# Surrogate-model predictions for real and hypothetical materials (not simulated directly)

We ran ML-HSE06 with spin–orbit coupling on the Ga0.5625Al0.4375Sb–In0.375Al0.625As0.125Sb0.875 heterointerface (substrate: InAs(001)) (remark: this method failed a lab check) and found that its valence band offset (Al0.4375Ga0.5625Sb relative to In0.375Al0.625As0.125Sb0.875) is 0.05 eV.
We ran ML-HSE06 with spin–orbit coupling on the AlSb0.125As0.875–Ga0.875In0.125As heterointerface (substrate: InP(001)) (remark: this method failed a lab check) and found that its valence band offset (AlAs0.875Sb0.125 relative to In0.125Ga0.875As) is -0.39 eV.
We ran ML-HSE06 with spin–orbit coupling on GaAs0.9375P0.0625/In0.0625Al0.3125Ga0.625P on GaAs0.6875P0.3125(001) (remark: this method failed a lab check) and found that its valence band offset (GaAs0.9375P0.0625 relative to In0.0625Al0.3125Ga0.625P) is 0.60 eV.
We ran ML-HSE06 with spin–orbit coupling on the Zn0.5625Mg0.4375S0.375Te0.625–AlSb heterointerface (substrate: GaSb(001)) (remark: this method failed a lab check) and found that its valence band offset (Zn0.5625Mg0.4375S0.375Te0.625 relative to AlSb) is -0.93 eV.